Estimates for ideal, clean interfaces

ML-estimated r²SCAN+rVV10 run on cubic ScAl3 (110) deposited on α2-Ti3Al (20-21) finished: work of separation = 3.06 J/m2